Estimates, from a fitted model

# ML-estimated Debye temperature [kelvins]
MgGeRh | 327
ZrPd2Pb | 176
Co0.41Fe1.59CrGa | 407
tetragonal Cs0.74Al0.98Si1.26Ga0.014 (P4/nmm) | 264
Ta3O | 304
SeCo2Zn9 | 309
AgNi3Zr5 | 255
Zn0.9P0.1 | 288
MgB4Ru4 | 545
LuAuNi4 | 312
hexagonal Ba5As3 (P6_3/mcm) | 174
LiMg0.06Be0.94As | 465
Er2Ir2Al | 231
P42/mnm La3P2 | 255
LaNi2Si0.12Ge1.88 | 306
NdBi5 | 125